Estimates from a network trained on simulations for possibly hypothetical materials (not first-principles results)

ML-r2SCAN meta-GGA gives K2Cr3AsN2 [No. 187] a modulus of rigidity of 39 GPa.
ML-r2SCAN+rVV10 gives CsZn5GaS7 [P21] a modulus of rigidity of 26 GPa.
ML-r2SCAN meta-GGA gives BaMgCuAgF10 [P-3m1] a modulus of rigidity of 27 GPa.
ML-r2SCAN meta-GGA predicts that CaAu4Ga2 [No. 12] has a modulus of rigidity of 24 GPa.
ML-r2SCAN meta-GGA gives BaTi3In2Au10 [No. 25] a modulus of rigidity of 31 GPa.
ML-r2SCAN+rVV10 predicts that YAu5 [No. 65] has a modulus of rigidity of 25 GPa.
ML-r2SCAN meta-GGA predicts that Sc3Mn3CoPd23 [No. 12] has a modulus of rigidity of 56 GPa.
ML-DFT-LDA gives Al8Ni5Te4Pd10 [No. 65] a modulus of rigidity of 38 GPa.
ML-r2SCAN meta-GGA gives PtAu2ZrO5 [P-1] a modulus of rigidity of 38 GPa.
ML-r2SCAN+rVV10 gives Mg8Hg7ReSe8S8 [No. 160] a modulus of rigidity of 15 GPa.
ML-DFT (PBEsol) predicts that CaGe2SnO6 [Pmn21] has a modulus of rigidity of 50 GPa.
ML-DFT (PBEsol) gives Hf4AuGa3 [No. 25] a modulus of rigidity of 66 GPa.
ML-r2SCAN meta-GGA gives YTa5O14 [No. 5] a modulus of rigidity of 78 GPa.
ML-r2SCAN meta-GGA gives ordered Sn0.7Ge0.3F2 [No. 8] a modulus of rigidity of 8 GPa.
ML-r2SCAN meta-GGA gives SrPd2Ag3 [No. 191] a modulus of rigidity of 36 GPa.
ML-r2SCAN meta-GGA gives Y2CoIrSi4 [Amm2] a modulus of rigidity of 58 GPa.